formula & space group & case & theory & κ$_{ph}$ ∥ c [W m⁻¹ K⁻¹] \\
\hline
monoclinic BLaO$_{3}$ & P2$_{1}$/c & evaluated at temperature T = 300 K & ML-r²SCAN & 2.99 \\